{"formula": "Mg2TiNiIr2Pt3Pb3", "sg": "Amm2, no. 38", "xc": "ML-r2SCAN meta-GGA", "reflectance at the dip [%]": 51.3}